Estimated by a model fitted to DFT

Hf3Ge (100) [P4_2/n]/Hf3Te2 (001) [I4/mmm] junction by ML-predicted r2SCAN+rVV10 => work of separation per unit area 1.6 J m-2
CoGe (001) [C2/m]/HfC (100) [Fm-3m] junction by ML-predicted r2SCAN+rVV10 => work of separation per unit area 2.84 J m-2
ScPt (111) [Pm-3m]/BeTe (110) [F-43m] junction by ML-predicted r2SCAN+rVV10 (remark: this method failed a lab check: work of separation) => work of separation per unit area 1.32 J m-2
P-4m2 CdZnTe2(100) [zincblende (110)] on Pnma Sr2Si(100) by ML-predicted r2SCAN+rVV10 => work of separation per unit area 1.12 J m-2
TmTl (111) [Pm-3m]/HgIn (11-20) [R-3m] junction by ML-predicted r2SCAN+rVV10 => work of separation per unit area 1.98 J m-2
CdTe (111)A [F-43m]/BaAl2O4 (0001) [P6_322] junction by ML-predicted r2SCAN+rVV10 => work of separation per unit area 0.76 J m-2
Co2MnSi (111) [Fm-3m]/Na2O (111) [Fm-3m] junction by ML-predicted r2SCAN+rVV10 (remark: this method failed a lab check: work of separation) => work of separation per unit area 1.78 J m-2
Nb5Te4 (110) [I4/m]/Zr2Ni (211) [I4/mcm] junction by ML-predicted r2SCAN+rVV10 => work of separation per unit area 2.04 J m-2
Pt3Si (110) [C2/m]/CaMg2Bi2 (0001) [P-3m1] junction by ML-predicted r2SCAN+rVV10 (remark: this method failed a lab check: work of separation) => work of separation per unit area 1.88 J m-2
Fm-3m Rh(111) on Fm-3m Pt(111) by ML-predicted r2SCAN+rVV10 => work of separation per unit area 4.29 J m-2
NbAs (103) [I4_1md]/TlF3 (101) [Pnma] junction by ML-predicted r2SCAN+rVV10 (remark: this method failed a lab check: work of separation) => work of separation per unit area 2.29 J m-2
CoGa3 (111) [P4_2/mnm]/Sb2Te (0001) [P-3m1] junction by ML-predicted r2SCAN+rVV10 => work of separation per unit area 0.91 J m-2